- Ir(111) on a Ga2O3(100) (β-gallia structure) substrate: ML-r²SCAN+rVV10 (remark: this method failed a lab check) work of adhesion (at most twice the metal's surface energy) 0.95 J/m²